# Machine-learning estimates

According to ML-r2SCAN with HSE06's shift, amorphous W oxynitride with 26% N (remark: a learned potential made the glass; this method failed a lab check) has an estimated Tauc gap of 3.26 eV.
According to ML-r2SCAN with HSE06's shift, a-La$_{0.49}$Sn$_{0.39}$Te$_{0.12}$ (remark: a learned potential made the glass; this method failed a lab check) has an estimated Tauc gap of 1.85 eV.
According to ML-r2SCAN with HSE06's shift, a-Hf$_{0.42}$B$_{0.22}$Zr$_{0.19}$Ta$_{0.17}$O$_{1.97}$ (remark: a learned potential made the glass; this method failed a lab check) has an estimated Tauc gap of 5.05 eV.
At the ML-r2SCAN with HSE06's shift level, a-Ti$_{0.55}$Al$_{0.26}$Zr$_{0.1}$Hf$_{0.09}$O$_{1.87}$ (remark: a learned potential made the glass; this method failed a lab check) shows an estimated Tauc gap of 4.17 eV.
At the ML-r2SCAN with HSE06's shift level, amorphous Si58Mg42 oxynitride with 63% N (remark: a learned potential made the glass; this method failed a lab check) shows an estimated Tauc gap of 4.61 eV.
According to ML-r2SCAN with HSE06's shift, a-Sb$_{0.4}$Te$_{0.34}$In$_{0.26}$ (remark: a learned potential made the glass; this method failed a lab check) has an estimated Tauc gap of 0.27 eV.
According to ML-r2SCAN with HSE06's shift, amorphous Si35Al29Hf22Zr14 oxide (remark: a learned potential made the glass; this method failed a lab check) has an estimated Tauc gap of 5.71 eV.
According to ML-r2SCAN with HSE06's shift, a-Te$_{0.53}$Ga$_{0.25}$Ge$_{0.18}$Se$_{0.04}$ (remark: a learned potential made the glass; this method failed a lab check) has an estimated Tauc gap of 0.76 eV.
At the ML-r2SCAN with HSE06's shift level, a-Te$_{0.77}$Se$_{0.19}$Si$_{0.04}$ (remark: a learned potential made the glass; this method failed a lab check) shows an estimated Tauc gap of 0.60 eV.
According to ML-r2SCAN with HSE06's shift, amorphous Zn46Ti31Ba13Ta10 oxide (remark: a learned potential made the glass; this method failed a lab check) has an estimated Tauc gap of 4.27 eV.
At the ML-r2SCAN with HSE06's shift level, amorphous Sb11Si83S6 (remark: a learned potential made the glass; this method failed a lab check) shows an estimated Tauc gap of 1.07 eV.
According to ML-r2SCAN with HSE06's shift, amorphous Se77B23 oxynitride with 42% N (remark: a learned potential made the glass; this method failed a lab check) has an estimated Tauc gap of 3.08 eV.
According to ML-r2SCAN with HSE06's shift, amorphous silicon aluminum lanthanum oxynitride (Al/(Si+Al+La) = 0.14, La/(Si+Al+La) = 0.14, N/(N+O) = 0.55) (remark: a learned potential made the glass; this method failed a lab check) has an estimated Tauc gap of 4.76 eV.
At the ML-r2SCAN with HSE06's shift level, glassy Y<sub>0.43</sub>Si<sub>0.3</sub>Zr<sub>0.17</sub>B<sub>0.1</sub>O<sub>1.735</sub> (remark: a learned potential made the glass; this method failed a lab check) shows an estimated Tauc gap of 5.68 eV.
At the ML-r2SCAN with HSE06's shift level, a-Si$_{0.57}$Al$_{0.3}$B$_{0.09}$La$_{0.04}$O$_{1.78}$ (remark: a learned potential made the glass; this method failed a lab check) shows an estimated Tauc gap of 6.78 eV.
At the ML-r2SCAN with HSE06's shift level, amorphous Zr63Mo24Hf13 oxide (remark: a learned potential made the glass; this method failed a lab check) shows an estimated Tauc gap of 4.01 eV.